Machine-learning estimates, not calculations

Compound & Space group & System & Functional & Migration barrier [eV] \\
\hline
zircon-type HfSiO$_4$ & I4$_1$/amd & oxygen-vacancy-assisted migration of oxygen-site arsenic, q = +3 & ML-HSE06 hybrid DFT & 2.68 \\
Y2O3 & Ia-3 & Pd migration by the interstitial mechanism, bixbyite, charge +1 & estimated r2SCAN meta-GGA & 0.84 \\
polar orthorhombic HfO$_2$ & Pca2$_1$ & interstitial palladium (Pd$_\text{i}$) diffusion, q = +4 & surrogate r2SCAN meta-GGA & 3.05 \\
diamond-cubic Ge & Fd$\bar{3}$m & interstitial cobalt (Co$_\text{i}$) diffusion, q = +2 & ML-r2SCAN meta-GGA & 0.36 \\
β-Ga$_2$O$_3$ & C2/m & interstitial tungsten (W$_\text{i}$) diffusion, q = +3 & ML-estimated r2SCAN meta-GGA & 1.5 \\
monoclinic ZrO$_2$ & P2$_1$/c & oxygen-vacancy-assisted migration of oxygen-site iodine, q = +1 & estimated HSE06 hybrid DFT & 2.94 \\
zinc blende ZnSe & F$\bar{4}$3m & zinc-vacancy-assisted migration of zinc-site indium, q = -1 & surrogate r2SCAN meta-GGA & 1.49 \\
β-Si$_3$N$_4$ & P6$_3$/m & interstitial selenium (Se$_\text{i}$) diffusion, q = 0 & ML-estimated r2SCAN meta-GGA & 0.2 \\
4H-SiC & P6$_3$mc & carbon-vacancy-assisted migration of carbon-site indium, q = 0 & surrogate r2SCAN meta-GGA & 4.99 \\
AlN & P63mc & Sb migration by the interstitial mechanism, wurtzite, charge +1 & surrogate HSE06 hybrid DFT & 1.59 \\
anatase TiO$_2$ & I4$_1$/amd & interstitial arsenic (As$_\text{i}$) diffusion, q = +3 & ML-HSE06 hybrid DFT & 1.48 \\
zinc blende AlAs & F$\bar{4}$3m & aluminum-vacancy-assisted migration of aluminum-site niobium, q = -1 & surrogate r2SCAN meta-GGA & 2.05 \\
θ-Al$_2$O$_3$ & C2/m & interstitial tellurium (Te$_\text{i}$) diffusion, q = +6 & ML-estimated r2SCAN meta-GGA & 3.04 \\
fcc Ag & Fm$\bar{3}$m & silver-vacancy-assisted migration of silver-site niobium & ML-estimated r2SCAN meta-GGA & 0.65 \\
zinc blende GaSb & F$\bar{4}$3m & interstitial nitrogen (N$_\text{i}$) diffusion, q = +1 & estimated r2SCAN meta-GGA & 0.79 \\
YOF & R-3m & Te migration by the interstitial mechanism, rhombohedral, charge +6 & ML-predicted HSE06 hybrid DFT & 3.21 \\
La2O3 & P-3m1 & Re migration by the vacancy mechanism, hexagonal, on La's site, paired with a vacancy of La, charge +1 & ML-estimated r2SCAN meta-GGA & 2.3 \\
fluorite-type NiSi$_2$ & Fm$\bar{3}$m & interstitial fluorine (F$_\text{i}$) diffusion & ML-r2SCAN meta-GGA & 0.72 \\
GaAs & F-43m & Fe migration by the interstitial mechanism, zinc-blende, charge 0 & estimated r2SCAN meta-GGA & 0.54 \\
CaF2 & Fm-3m & vanadium migration by the interstitial mechanism, fluorite-type, charge 0 & surrogate r2SCAN meta-GGA & 1.32 \\
bixbyite In$_2$O$_3$ & Ia$\bar{3}$ & indium-vacancy-assisted migration of indium-site iron, q = +2 & ML-estimated HSE06 hybrid DFT & 2.66 \\
bixbyite Sc$_2$O$_3$ & Ia$\bar{3}$ & scandium-vacancy-assisted migration of scandium-site copper, q = -4 & ML-estimated HSE06 hybrid DFT & 2.28 \\
BeO & P63mc & In migration by the interstitial mechanism, wurtzite, charge +1 & ML-r2SCAN meta-GGA & 1.09 \\
TiSi2 & Fddd & Au migration by the vacancy mechanism, C54, on Ti's site, paired with a vacancy of Ti & ML-estimated r2SCAN meta-GGA & 4.33 \\